According to ML-DFT-r2SCAN, tantalum carbide in contact with gallium nitride (000-1) has an areal energy density of the interface of -0.25 J m⁻².
According to ML-DFT-r2SCAN, ErZn12 in contact with CdZnTe2 (001) has an areal energy density of the interface of 0.60 J m⁻².
At the ML-DFT-r2SCAN level, CaGe in contact with gallium nitride (0001) shows an areal energy density of the interface of 1.21 J m⁻².
According to ML-DFT-r2SCAN, tantalum diboride in contact with β-Ga2O3 (001) has an areal energy density of the interface of 1.40 J m⁻².
According to ML-DFT-r2SCAN, platinum dibismuthide in contact with SiGe (110) has an areal energy density of the interface of 0.60 J m⁻².
According to ML-DFT-r2SCAN, YAg in contact with silicon (110), with Pt segregation has an areal energy density of the interface of -0.81 J m⁻².
At the ML-DFT-r2SCAN level, TiGa3 in contact with indium arsenide (100) shows an areal energy density of the interface of 0.94 J m⁻².
At the ML-DFT-r2SCAN level, titanium diantimonide in contact with CdZnTe2 (110) shows an areal energy density of the interface of 0.79 J m⁻².
According to ML-DFT-r2SCAN, LaPd5 in contact with 6H-SiC (000-1) has an areal energy density of the interface of 0.59 J m⁻².
According to ML-DFT-r2SCAN, Hf3Si2 in contact with AlGaN2 (000-1) has an areal energy density of the interface of 0.10 J m⁻².
According to ML-DFT-r2SCAN, TiIr3 on Ga2AsSb(001) has an areal energy density of the interface of 0.85 J m⁻².
According to ML-DFT-r2SCAN, AuPb3 in contact with AlGaN2 (000-1) has an areal energy density of the interface of 1.85 J m⁻².
At the ML-DFT-r2SCAN level, HfW2 in contact with boron phosphide (001) shows an areal energy density of the interface of 1.17 J m⁻².
At the ML-DFT-r2SCAN level, YSi on CdSe(000-1) shows an areal energy density of the interface of -1.38 J m⁻².
At the ML-DFT-r2SCAN level, Ni2In3 on Si(110), with segregated Zn shows an areal energy density of the interface of 0.79 J m⁻².
According to ML-DFT-r2SCAN, dicobalt silicide in contact with O-terminated diamond (111) has an areal energy density of the interface of -2.98 J m⁻².
According to ML-DFT-r2SCAN, Li on Ga2AsSb(001) has an areal energy density of the interface of -2.62 J m⁻².
According to ML-DFT-r2SCAN, Hf5Si3 in contact with silicon (110), with Er segregation has an areal energy density of the interface of 0.41 J m⁻².
According to ML-DFT-r2SCAN, ZrRu in contact with Cd2SeTe (110) has an areal energy density of the interface of 0.52 J m⁻².
According to ML-DFT-r2SCAN, YNi5 in contact with AlGaAs2 (001) has an areal energy density of the interface of 0.11 J m⁻².
At the ML-DFT-r2SCAN level, scandium arsenide in contact with InAlP2 (001) shows an areal energy density of the interface of 0.42 J m⁻².
At the ML-DFT-r2SCAN level, NiZn in contact with H-terminated diamond (110) shows an areal energy density of the interface of 0.36 J m⁻².
According to ML-DFT-r2SCAN, BePd on GaN(0001) has an areal energy density of the interface of 0.75 J m⁻².
At the ML-DFT-r2SCAN level, thallium in contact with Ga2AsSb (001) shows an areal energy density of the interface of 0.54 J m⁻².
According to ML-DFT-r2SCAN, RhIn in contact with CdZnTe2 (001) has an areal energy density of the interface of 0.76 J m⁻².
According to ML-DFT-r2SCAN, Pt3Si on InGaAs2(001) has an areal energy density of the interface of 0.51 J m⁻².
At the ML-DFT-r2SCAN level, niobium trialuminide in contact with InAlP2 (001) shows an areal energy density of the interface of 1.02 J m⁻².
At the ML-DFT-r2SCAN level, YAu in contact with InAlP2 (001) shows an areal energy density of the interface of -0.62 J m⁻².
At the ML-DFT-r2SCAN level, nickel antimonide in contact with zinc oxide (0001) shows an areal energy density of the interface of 1.18 J m⁻².
According to ML-DFT-r2SCAN, HfRh3 in contact with aluminum nitride (000-1) has an areal energy density of the interface of 2.03 J m⁻².
According to ML-DFT-r2SCAN, Au5Sn in contact with aluminum nitride (000-1) has an areal energy density of the interface of 1.33 J m⁻².
At the ML-DFT-r2SCAN level, PdZn in contact with β-Ga2O3 (-201) shows an areal energy density of the interface of 1.47 J m⁻².